Estimated by a model fitted to DFT

{"formula": "hexagonal WSe2(0001)/hexagonal CuScO2(10-10) junction", "xc": "ML-estimated r2SCAN+rVV10", "separation work [J m-2]": 0.3}
{"formula": "Ag(001) bonded to quartz-structured GeO2(0001)", "xc": "ML-estimated r2SCAN+rVV10", "remark": "this method failed a lab check: a work of adhesion's change between two substrates", "ideal work of separation (W_sep) [J m-2]": 0.5}
{"formula": "cubic Ir(110)/tetragonal Hf3Ge(110) junction", "xc": "ML-estimated r2SCAN+rVV10", "separation work [J m-2]": 6.7}
{"formula": "antifluorite Ir2P(110)/zinc-blende AlSb(110) junction", "xc": "ML-estimated r2SCAN+rVV10", "remark": "this method failed a lab check: work of separation", "separation work [J m-2]": 2.4}